Surrogate-model predictions for known or invented materials (not calculations)

At the ML-r²SCAN+rVV10 level, melt-quenched amorphous Sn₂₅.₇Ge₅.₄In₂.₇O₆₆.₂ (remark: a learned potential made the glass) shows a gravimetric density of 6.3 g cm⁻³.

At the ML-HSE06 level, Ag₁₁Bi₇S₈Se₉ (space group I-42m) shows an optical permittivity ε_opt of 12.

According to ML-r2SCAN, Ba₃InO₆Rh (space group P2₁) has a r2SCAN high-frequency relative permittivity of 4.7.

According to ML-r²SCAN+rVV10, the (100) surface plane of half-Heusler BeLiN has an ionization potential (IP) of 3.2 eV.

At the ML-TASK level, AcAgAs₂Mg (space group P3m1) shows an estimated bandgap of 1.6 eV.

According to ML-HSE06, V vacancy in LaMg2VN4 (space group Pmn21) (remark: further charges may be stable) has a (0/-1) defect level above the top of the valence band of 2.6 eV.

At the ML-r2SCAN level, the (001) surface plane of alpha-lanthanum sesquisulfide (from the bulk band edges) shows an ionization potential (IP) of 4.8 eV.

At the ML-HSE06 + spin-orbit coupling level, the interface of InₓAl₁₋ₓP (x = 0.1875) with In₀.₅₆₂₅Al₀.₃₇₅Ga₀.₀₆₂₅P, pseudomorphic on GaAs₀.₃₇₅P₀.₆₂₅(001) (remark: this method failed a lab check) shows a VBO (In₀.₁₈₇₅Al₀.₈₁₂₅P relative to In₀.₅₆₂₅Al₀.₃₇₅Ga₀.₀₆₂₅P) of -0.4 eV.

At the ML-r²SCAN+rVV10 level, N₂TiU (space group R-3m) shows a K_0 of 237 GPa.

According to ML-r²SCAN with HSE06's shift, melt-quenched amorphous GeTeSe (atomic ratio Ge:Te:Se = 46:11:43) (remark: a learned potential made the glass; this method failed a lab check) has an estimated band gap energy by the Tauc method of 0.8 eV.

At the ML-HSE06 + spin-orbit coupling level, the interface of InₓGa₁₋ₓP (x = 0.4375) with InₓAl₁₋ₓAs (x = 0.0625), pseudomorphic on ZnSe(001) (remark: this method failed a lab check) shows a CBO (In₀.₀₆₂₅Al₀.₉₃₇₅As relative to In₀.₄₃₇₅Ga₀.₅₆₂₅P) of -0.1 eV.

According to ML-r²SCAN+rVV10, Rb18Be6Bi3Sb3As4 (space group P-6m2) has an estimated bandgap of 0.8 eV.

According to ML-r2SCAN, La4Y3Sc3Ag6Sn16Rh6 (space group P63/mcm) has an estimated bandgap of 0.0 eV.

According to ML-r²SCAN on a learned potential's paths, V(Sr) migration in strontium tungstate (space group I4₁/a) (ion charge: 2, path: the easiest) has a migration barrier of 1.8 eV.

At the ML-r²SCAN+rVV10 level, the Ti–Sb antisite pair in Sb₄Ti₃ (space group I-43d) (charge: 0) shows an E_f (close antisite pair) of 3.0 eV.

At the ML-r2SCAN level, Cu4Au5Ge (space group P4/mmm) shows a K_0 of 142 GPa.